Surrogate-model predictions

Compound	Theory	Interface separation energy [J/m²]
Cmcm ScSi(001) on P-3m1 PtSe2(0001)	surrogate r2SCAN+rVV10	0.96